Surrogate-model predictions

{"compound": "bcc W (110)/monoclinic TaSe₃ (102̄) interface", "method": "estimated r²SCAN+rVV10", "work of interfacial separation [J m⁻²]": 2.2}
{"compound": "α-Ti₃SiC₂ (0001)/orthorhombic MgB₄ (001) interface", "method": "estimated r²SCAN+rVV10", "remark": "this method failed a lab check: work of separation", "work of interfacial separation [J m⁻²]": 4.7}
{"compound": "R-3m B(10-11) on R-3m SnSb2Te4(0001)", "method": "estimated r²SCAN+rVV10", "work of interfacial separation [J m⁻²]": 1.7}
{"compound": "Fd-3m LaRh2(110) on P21/m ZrTe3(10-1)", "method": "estimated r²SCAN+rVV10", "work of interfacial separation [J m⁻²]": 2.3}
{"compound": "Im-3m Mo(110) on Pm-3m LaZn(100)", "method": "estimated r²SCAN+rVV10", "work of interfacial separation [J m⁻²]": 3.6}
{"compound": "TiN (001)–cuprite-type Cu₂O (111) interface", "method": "estimated r²SCAN+rVV10", "remark": "this method failed a lab check: a work of adhesion's change between two substrates", "work of separation (WoS) [J m⁻²]": 1.5}
{"compound": "hexagonal Pt₂Ge (101̄0)/rhombohedral Ni₃C (011̄2) interface", "method": "estimated r²SCAN+rVV10", "work of interfacial separation [J m⁻²]": 3.8}
{"compound": "bcc Cs (110)/trigonal Co₂AlSi₂ (0001) interface", "method": "estimated r²SCAN+rVV10", "work of interfacial separation [J m⁻²]": 1.1}
{"compound": "cubic SrZrO₃ (100)/orthorhombic CaCl₂ (100) interface", "method": "estimated r²SCAN+rVV10", "work of interfacial separation [J m⁻²]": 0.8}
{"compound": "hexagonal YB₂ (101̄0)/fcc Pd (100) interface", "method": "estimated r²SCAN+rVV10", "work of interfacial separation [J m⁻²]": 4.7}
{"compound": "δ-Ni₂Si (100)/pyrochlore Bi₂Ru₂O₇ (100) interface", "method": "estimated r²SCAN+rVV10", "work of interfacial separation [J m⁻²]": 2.2}
{"compound": "fcc Ag (100)/tetragonal Cu₂ZnSnSe₄ (100) interface", "method": "estimated r²SCAN+rVV10", "remark": "this method failed a lab check: work of separation", "work of interfacial separation [J m⁻²]": 1.3}
{"compound": "cubic SrTl (110)/tetragonal Y₂BiO₂ (103) interface", "method": "estimated r²SCAN+rVV10", "work of interfacial separation [J m⁻²]": 1.1}
{"compound": "cubic CuI (110)/trigonal SiO₂ (101̄1) interface", "method": "estimated r²SCAN+rVV10", "work of interfacial separation [J m⁻²]": 0.7}
{"compound": "tetragonal W₂B (101)/orthorhombic BaH₂ (011) interface", "method": "estimated r²SCAN+rVV10", "remark": "this method failed a lab check: work of separation", "work of interfacial separation [J m⁻²]": 1.9}
{"compound": "C40 NbGe₂ (0001)/hexagonal AgCoO₂ (0001) interface", "method": "estimated r²SCAN+rVV10", "remark": "this method failed a lab check: work of separation", "work of interfacial separation [J m⁻²]": 2.2}